Estimates for ideal, clean interfaces

NbIr(100)/Nb$_2$B$_3$(010) interface by surrogate r²SCAN+rVV10 → work of separation 4.78 J/m²
Pd$_5$B$_2$(100)/TaRu(101) interface by surrogate r²SCAN+rVV10 → work of separation 3.97 J/m²
BaB$_2$Se$_6$(001)/Li$_3$Sb(110) interface by surrogate r²SCAN+rVV10 → work of separation 0.52 J/m²
HfGe$_2$(010)/ErSb(100) interface by surrogate r²SCAN+rVV10 → work of separation 1.57 J/m²
Fe$_3$Al$_2$Si$_4$(010)/CaSb$_2$O$_6$(10$\bar{1}$1) interface by surrogate r²SCAN+rVV10 (remark: this method failed a lab check: work of separation) → work of separation 2.69 J/m²
AlInP$_2$(100) [zincblende (110)]/Li$_2$S(110) interface by surrogate r²SCAN+rVV10 → work of separation 1.48 J/m²
RuB$_2$(100)/YSi(001) interface by surrogate r²SCAN+rVV10 → work of separation 2.54 J/m²
Ba$_2$SnO$_4$(001)/RuS$_2$(100) interface by surrogate r²SCAN+rVV10 → work of separation 0.54 J/m²